Machine-learned estimates follow: all values approximate what the named method would give, and none is a calculation or measurement. Some random noise has been added.

For the nearest-neighbour pair of one O atom in an interstitial position and a single Mo atom replacing Si in silicon, the pair binding energy (energy of the isolated neutral defects minus that of the neutral pair) expected from ML-HSE06 is 0.44 eV.
For the defect-defect binding energy for one O atom in an interstitial position with a substitutional Zn atom as its nearest neighbour in Ge (remark: all defects neutral), the ML-HSE06 value is 0.5 eV.
Within ML-HSE06, the association energy (energy released on pairing, with all species neutral) for SiGe containing a single Cr interstitial and substitutional As on the Ge site as nearest neighbours comes to about 0.48 eV.
ML-HSE06 | a single Sc interstitial adjacent to Ge occupying one Si site in silicon | neutral-pair binding energy | 0.2 eV
With ML-HSE06, the pairing energy (isolated neutral defects minus neutral pair, positive if bound) for the nearest-neighbour configuration of Ni on the Ge sublattice and the Sr_Ge substitutional defect in SiGe, ordered as zinc blende (the real alloy is random) is 1.5 eV.
For the complex binding energy (sum of the two neutral formation energies minus that of the neutral pair) for a complex of the Sn_Si substitutional defect and the C interstitial at nearest-neighbour separation in SiGe, ordered as zinc blende (the real alloy is random), the ML-HSE06 value is 0.6 eV.
For SiGe, ordered as zinc blende (the real alloy is random) with one C atom in place of a host Si atom sitting right next to B occupying one Si site, we find the ML-HSE06 pair stabilization energy (energy saved by combining two neutral defects into a neutral complex) to be about -0.32 eV.
With exchange and correlation described by ML-HSE06, the neutral complex binding energy for Zn at an interstitial site directly beside F substituting for Si in SiGe, ordered as zinc blende (the real alloy is random) is 3.1 eV.
The ML-HSE06 functional places the neutral-interstitial binding energy for the defect in silicon made by adding one Fe atom in an interstitial position to the vacancy-centred Sn2V cluster at 2.1 eV.
For the 1NN complex of Re occupying one Ge site with interstitial Cl in germanium, the pair dissociation energy (energy needed to split the neutral pair into isolated neutral defects) at the ML-HSE06 level of theory is 1.2 eV.
Note that the ML-HSE06 pair binding energy (neutral charge states, negative if unbound) for one Sb atom in place of a host Ge atom directly beside the Mn_Ge substitutional defect in Ge (Fd-3m) is 1.5 eV.
Going by ML-HSE06, the interstitial-to-cluster binding energy for Si (Fd-3m) containing the N_i defect attached to the CV complex (remark: all defects neutral) should be 4.30 eV.
For silicon containing substitutional Co and the Au interstitial as nearest neighbours, the complex binding energy (sum of the two neutral formation energies minus that of the neutral pair) expected from ML-HSE06 is 2.26 eV.
The binding energy (separated minus paired, all defects neutral) obtained with ML-HSE06 for substitutional Pd on the Ge site directly beside Br at a site normally held by Si in SiGe, ordered as zinc blende (the real alloy is random) is 2.39 eV.
For a vacancy whose nearest neighbours include one Sn in silicon with O at an interstitial site attached, ML-HSE06 gives the interstitial detachment energy (cost of moving the added interstitial far from the cluster, all species neutral) as 1.9 eV.
